ML-HSE06+SOC gives the junction between Si0.21875Ge0.78125 and Si0.03125Ge0.96875, (110) orientation, at the in-plane lattice constant of Si (remark: this method failed a lab check) a VBO (Si0.21875Ge0.78125 relative to Si0.03125Ge0.96875) of -0.2 eV.

ML-HSE06+SOC gives In0.125Al0.375Ga0.5As/Zn0.375Cd0.625Se on Cd0.375Mg0.625Se(001) (remark: this method failed a lab check) a VBO (In0.125Al0.375Ga0.5As relative to Zn0.375Cd0.625Se) of 0.8 eV.

ML-HSE06+SOC predicts that the junction between In0.3125Ga0.6875As0.4375P0.5625 and GaAs0.8125P0.1875, (110) orientation, at the in-plane lattice constant of GaAs0.34P0.66 (remark: this method failed a lab check) has a VBO (In0.3125Ga0.6875As0.4375P0.5625 relative to GaAs0.8125P0.1875) of -0.1 eV.

ML-HSE06+SOC predicts that the junction between AlAs0.75Sb0.25 and In0.375Al0.625As0.4375Sb0.5625, (001) orientation, at the in-plane lattice constant of GaSb (remark: this method failed a lab check) has a VBO (AlAs0.75Sb0.25 relative to In0.375Al0.625As0.4375Sb0.5625) of -0.2 eV.

ML-HSE06+SOC gives the junction between Al0.0625Ga0.9375As0.0625Sb0.9375 and InAs0.9375Sb0.0625, (001) orientation, at the in-plane lattice constant of InAs (remark: this method failed a lab check) a VBO (Al0.0625Ga0.9375As0.0625Sb0.9375 relative to InAs0.9375Sb0.0625) of 0.5 eV.

ML-HSE06+SOC predicts that the junction between In0.1875Al0.8125As and Al0.375Ga0.625Sb, (001) orientation, at the in-plane lattice constant of InP (remark: this method failed a lab check) has a VBO (In0.1875Al0.8125As relative to Al0.375Ga0.625Sb) of -1.1 eV.

ML-HSE06+SOC gives Al0.125Ga0.875N/Cd0.125Zn0.875O on GaN(0001) (remark: this method failed a lab check) a VBO (Al0.125Ga0.875N relative to Cd0.125Zn0.875O) of -0.3 eV.

ML-HSE06+SOC gives the junction between indium arsenide and In0.625Ga0.375P0.5Sb0.5, (110) orientation, at the in-plane lattice constant of GaSb (remark: this method failed a lab check) a VBO (InAs relative to In0.625Ga0.375P0.5Sb0.5) of -0.2 eV.

ML-HSE06+SOC gives the junction between Cd0.625Mg0.375Te and Cd0.6875Mg0.3125S0.1875Te0.8125, (001) orientation, at the in-plane lattice constant of CdTe (remark: this method failed a lab check) a VBO (Cd0.625Mg0.375Te relative to Cd0.6875Mg0.3125S0.1875Te0.8125) of 0.0 eV.

ML-HSE06+SOC gives the junction between In0.75Ga0.25As and In0.1875Al0.8125Sb, (001) orientation, at the in-plane lattice constant of InP (remark: this method failed a lab check) a VBO (In0.75Ga0.25As relative to In0.1875Al0.8125Sb) of -0.5 eV.

ML-HSE06+SOC gives the junction between AlAs0.875P0.125 and Al0.75Ga0.25As, (001) orientation, at the in-plane lattice constant of In0.05Ga0.95As (remark: this method failed a lab check) a VBO (AlAs0.875P0.125 relative to Al0.75Ga0.25As) of -0.2 eV.

ML-HSE06+SOC gives Ge/Si0.875Ge0.125 on Ge0.9Sn0.1(001) (remark: this method failed a lab check) a VBO (Ge relative to Si0.875Ge0.125) of 0.4 eV.

ML-HSE06+SOC predicts that the junction between Al0.5Ga0.5P and AlAs0.3125P0.6875, (110) orientation, at the in-plane lattice constant of Ge (remark: this method failed a lab check) has a VBO (Al0.5Ga0.5P relative to AlAs0.3125P0.6875) of 0.2 eV.

ML-HSE06+SOC gives In0.1875Ga0.8125As0.75Sb0.25/InAs0.875P0.125 on InAs(110) (remark: this method failed a lab check) a VBO (In0.1875Ga0.8125As0.75Sb0.25 relative to InAs0.875P0.125) of 0.4 eV.

ML-HSE06+SOC gives the junction between indium phosphide and Cd0.25Mg0.75S0.6875Te0.3125, (001) orientation, at the in-plane lattice constant of In0.625Al0.375As (remark: this method failed a lab check) a VBO (InP relative to Cd0.25Mg0.75S0.6875Te0.3125) of 0.4 eV.

ML-HSE06+SOC gives Al0.8125Ga0.1875As0.6875P0.3125/In0.25Al0.125Ga0.625As0.5P0.5 on Al0.75Ga0.25As(001) (remark: this method failed a lab check) a VBO (Al0.8125Ga0.1875As0.6875P0.3125 relative to In0.25Al0.125Ga0.625As0.5P0.5) of -0.3 eV.